Estimates, from a fitted model

# ML-estimated formation enthalpy [eV/atom]; ML-estimated thermal conductivity [W/(m K)]
KAlH2CO5 -2.06 1.88
KP3 -0.31 2.57
Ba4Sb3 -1.19 0.73
GaSr3Te5 -1.40 0.68
CeGeO4 -2.84 8.0
KN2 -0.14 4.91
Ag19Sb2As3S17 -0.16 0.218
Lu3Si4 -0.74 15.7